Estimated by a model fitted to DFT

{"compound": "SiC", "space_group": "P63mc", "system": "W migration by the vacancy mechanism, 4H, on C's site, paired with a vacancy of C, charge +3", "method": "estimated r²SCAN", "migration barrier [eV]": 5.2}